Surrogate-model predictions

Compound, Symmetry, System, Method, Result
monoclinic ZrO2, P21/c, Lu on Zr's site next to W on Zr's site, surrogate HSE06, binding energy (positive if they attract) (Fermi level at the host's own trapped hole's level) 0.11 eV
diamond cubic silicon, -, pair made of a H interstitial defect and a Cu interstitial defect, surrogate HSE06, binding energy (positive if they attract) (Fermi level at mid-gap) 0.84 eV
wurtzite gallium nitride, -, pair made of interstitial N and an Y atom occupying a Ga lattice site, ML-estimated HSE06, binding energy (positive if they attract) (Y_Ga(0) + N_i(+3) → Y_Ga–N_i(+3)) 0.23 eV
4H-silicon carbide, -, pair made of a N interstitial defect and a Fe interstitial defect, surrogate HSE06, binding energy (positive if they attract) (Fe_i(+1) + N_i(-1) → Fe_i–N_i(0)) 1.89 eV
monoclinic HfO2, P21/c, interstitial C next to interstitial Cu, ML-estimated HSE06, binding energy (positive if they attract) (C_i(-2) + Cu_i(0) → C_i–Cu_i(-2)) 1.42 eV
zinc-blende SiGe, F-43m, "Se on Si's site next to interstitial Co, an ordered alloy", ML-HSE06, binding energy (positive if they attract) (between neutral defects) 0.51 eV
α-alumina, -, pair made of a vanadium interstitial defect and a Se atom occupying an O lattice site, estimated HSE06, binding energy (positive if they attract) (Se_O(0) + vanadium_i(+2) → Se_O–vanadium_i(+2)) 0.38 eV
α-quartz GeO2, P3121, Mg on Ge's site next to interstitial Fe, ML-HSE06, binding energy (positive if they attract) (between neutral defects) 4.56 eV